{"compound": "VCuAl", "space_group": "P63/mmc", "method": "ML-r2SCAN+rVV10", "states at Fermi level [per eV per atom]": 0.425}